crystal & space group & system & functional & E_f (close antisite pair) [eV] \\
\hline
Ca4Zr12ScPt3 & P21/c & calcium–zirconium anti-site defect pair, charge: 0 & ML-DFT (r2SCAN) & 0.4 \\
Ca2IrCu3 & R-3m & copper–calcium anti-site defect pair, charge: 0 & ML-DFT (r2SCAN) & 1.9 \\
MgRuRhSn & F-43m & rhodium–ruthenium anti-site defect pair, charge: 0 & ML-DFT (r2SCAN) & 0.0 \\
RhAg2 & Cmce & rhodium–silver anti-site defect pair, charge: 0 & ML-DFT (r2SCAN) & 0.3 \\
SrMg3 & Pna21 & Sr and Mg on each other's sites, charge: 0 & ML-DFT (r2SCAN) & 0.9 \\
TiMnAl2GaCo2 & Pmm2 & Ga and Co on each other's sites, charge: 0 & ML-DFT (r2SCAN) & 0.5 \\
SrCoAs & R-3 & strontium–arsenic anti-site defect pair, charge: 0 & ML-DFT (r2SCAN) & 4.5 \\
SrAg2Ta2 & I4/mmm & silver–tantalum anti-site defect pair, charge: 0 & ML-DFT (r2SCAN) & 1.3 \\